Estimates, from a fitted model

The ML-estimated volume per atom of Cs3Ba3AlZn6Sb8 is usually quoted as 29.5 Å³.